compound	functional	remark	work per unit area to separate the interface without relaxation [J m⁻²]
amorphous Al₂O₃ with a crystalline MoTiC₂ metal gate	ML-DFT (r2SCAN)	a learned potential made the glass	0.94